Approximate values from a learned model for real and hypothetical materials (not calculations)

Q: What does ML-r2SCAN with hybrid band edges give for the a-Ta0.7Hf0.3O2.35/4H-SiC heterojunction (remark: a learned potential made the glass; this method failed a lab check)?
A: The electron barrier is 0.45 eV.